Surrogate-model predictions

With ML-r2SCAN, we obtain for Pd interstitial in charge state +2 in germanium a migration energy of 0.44 eV. With ML-estimated HSE06, we obtain for Cu on Hf's site next to La on Zr's site in Hf0.5Zr0.5O2 in hafnia's polar orthorhombic form, with Hf and Zr in alternate (001) planes a pair binding energy (Cu_Hf(0) + La_Zr(-1) → Cu_Hf–La_Zr(-1)) of 1.08 eV. With ML-predicted HSE06, we obtain for the Al_In-Cr_i pair in c-In2O3 a binding energy for Al_In(0) + Cr_i(+2) → Al_In–Cr_i(+2) of 0.55 eV. Calculations on a Ti atom occupying a Ca site paired with a K interstitial in fluorite CaF2 with estimated HSE06 yield a binding energy (positive if they attract) (Ti_Ca(+2) + K_i(+1) → Ti_Ca–K_i(+3)) of -0.41 eV.